Machine-learning estimates, not calculations

hexagonal PtSb(10-10) on tetragonal tin(110) by surrogate r2SCAN+rVV10 => work of interfacial separation 1.29 J m⁻²
cubic FeCo(110) on trigonal Co2AlSi2(01-11) by surrogate r2SCAN+rVV10 => work of interfacial separation 3.96 J m⁻²
FeSi-type rhodium silicide (110)/chromium(110) interface by surrogate r2SCAN+rVV10 (remark: this method has passed no lab check, and failed one on pairs that react) => work of separation (WoS) 3.67 J m⁻²
Pm-3m Pd3Sn(111) on I4/mmm In(101) by surrogate r2SCAN+rVV10 => work of interfacial separation 2.19 J m⁻²
orthorhombic zinc chloride (110) on cubic titanium cobalt antimonide (110) by surrogate r2SCAN+rVV10 => work of interfacial separation 0.99 J m⁻²
Pnma PdSi(101) on I-42d CuInSe2(101) by surrogate r2SCAN+rVV10 (remark: this method failed a lab check: work of separation) => work of interfacial separation 1.04 J m⁻²
tetragonal tin dioxide (110) on trigonal bismuth phosphate (10-10) by surrogate r2SCAN+rVV10 => work of interfacial separation 1.29 J m⁻²
Fm-3m NbN(100) on Fm-3m PbTe(110) by surrogate r2SCAN+rVV10 (remark: this method failed a lab check: work of separation) => work of interfacial separation 0.97 J m⁻²